Output of a DFT surrogate for known or invented materials (not calculations):

Task: estimate the ML model of a learned potential result for glassy Si20.5Mg16.8Sc4.6O44.7N13.4.
Answer: volumetric mass density 2.86 g/cm3

Q: What does an ML model of a learned potential give for Al0.5Y0.3Si0.2O1.6 glass?
A: The volumetric mass density is 3.55 g/cm3.

Q: What does an ML model of a learned potential give for glassy Y29.7Ga12.7O45.5N12.1?
A: The volumetric mass density is 4.86 g/cm3.

Q: What does an ML model of a learned potential give for glassy germanium-antimony-tellurium (28 at.% Ge, 24 at.% Sb and 48 at.% Te)?
A: The volumetric mass density is 5.76 g/cm3.

Task: estimate the ML model of a learned potential result for glassy arsenic-sulfur (6 at.% As and 94 at.% S).
Answer: volumetric mass density 2.11 g/cm3

Task: estimate the ML model of a learned potential result for glassy germanium-silicon-tellurium-selenium (13 at.% Ge, 8 at.% Si, 66 at.% Te and 13 at.% Se).
Answer: volumetric mass density 4.95 g/cm3

Task: estimate the ML model of a learned potential result for glassy Al20.2Si13.2Ti3.3O63.3.
Answer: volumetric mass density 2.64 g/cm3

Task: estimate the ML model of a learned potential result for glassy antimony-tellurium-selenium-sulfur (7 at.% Sb, 72 at.% Te, 8 at.% Se and 13 at.% S).
Answer: volumetric mass density 5.44 g/cm3

Task: estimate the ML model of a learned potential result for glassy Si21.6Al16.3O50.9N11.2.
Answer: volumetric mass density 2.63 g/cm3

Q: What does an ML model of a learned potential give for glassy germanium-silicon-tellurium-selenium (6 at.% Ge, 9 at.% Si, 63 at.% Te and 22 at.% Se)?
A: The volumetric mass density is 4.91 g/cm3.

Q: What does an ML model of a learned potential give for melt-quenched amorphous gallium-antimony (88 at.% Ga and 12 at.% Sb)?
A: The volumetric mass density is 4.93 g/cm3.

Q: What does an ML model of a learned potential give for glassy silicon-arsenic-tellurium (18 at.% Si, 33 at.% As and 49 at.% Te)?
A: The volumetric mass density is 4.69 g/cm3.